Surrogate-model predictions

Co₂B(211) (I4/mcm)/Ta₂C(0001) (P3̄m1) / ML-predicted r2SCAN+rVV10 / work of separation 5.6 J/m²
I4/mcm Ta2Ni(211) on F-43m ScPtSb(110) / ML-predicted r2SCAN+rVV10 (remark: this method failed a lab check: work of separation) / work of separation 3.1 J/m²
ZrS(001) (P4/nmm)/Li(111) (Im3̄m) / ML-predicted r2SCAN+rVV10 / work of separation 0.9 J/m²
Al(111) on NbN(110) (rock salt structure) / ML-predicted r2SCAN+rVV10 (remark: this method has passed no lab check, and failed one on pairs that react) / work of separation 3.2 J/m²
LaRu₂(100) (Fd3̄m)/Y₃GaO₆(110) (Cmc2₁) / ML-predicted r2SCAN+rVV10 (remark: this method failed a lab check: work of separation) / work of separation 1.7 J/m²
W₅Si₃(100) (I4/mcm)/ZrSiS(001) (P4/nmm) / ML-predicted r2SCAN+rVV10 / work of separation 1.5 J/m²
V(110) on anti-anatase-type Mo₂N(001) / ML-predicted r2SCAN+rVV10 (remark: this method has passed no lab check, and failed one on pairs that react) / work of separation 5 J/m²
YCu₅(101̄0) (P6/mmm)/Fe(100) (Im3̄m) / ML-predicted r2SCAN+rVV10 / work of separation 2.9 J/m²
Fm-3m K2SnCl6(100) on P4/nmm NaMgAs(001) / ML-predicted r2SCAN+rVV10 / work of separation 0.3 J/m²
Mo₂B(101) (I4/mcm)/TaO₂(101) (P4₂/mnm) / ML-predicted r2SCAN+rVV10 / work of separation 3.3 J/m²
Fm-3m ErSb(100) on Pmn21 WTe2(001) / ML-predicted r2SCAN+rVV10 / work of separation 0.4 J/m²
YAg(100) (Pm3̄m)/LaCu₂(0001) (P6/mmm) / ML-predicted r2SCAN+rVV10 / work of separation 3.1 J/m²
Co(100) (Fm3̄m)/W(100) (Im3̄m) / ML-predicted r2SCAN+rVV10 / work of separation 4.9 J/m²
Ti₃Se₄(101̄0) (P6₃/m)/YAg(110) (Pm3̄m) / ML-predicted r2SCAN+rVV10 / work of separation 2 J/m²
KYS₂(0001) (R3̄m)/TlBiTe₂(011̄2) (R3̄m) / ML-predicted r2SCAN+rVV10 / work of separation 0.3 J/m²
InP(100) (F4̄3m)/GaAs(110) (F4̄3m) / ML-predicted r2SCAN+rVV10 / work of separation 1.4 J/m²